# Neural-network predictions

We ran ML-r2SCAN meta-GGA on HfZrI₈ (P-1) and found that its enthalpy of formation is -1.09 eV per atom. We ran ML-r2SCAN meta-GGA on Ca₃Ni₄Ge₄ (Immm) and found that its bare plasma frequency ωpl is 3.74 eV. We ran ML-DFT (PBEsol) on KRbLiVO₄ (Pmmn) and found that its enthalpy of formation is -2.28 eV per atom. When Ti on Al's site in Ga3AlAs4 (P-43m) is calculated with ML-DD-RSH-CAM (remark: further charges may be stable), the trap level Et − Ev (0/-) is 1.41 eV.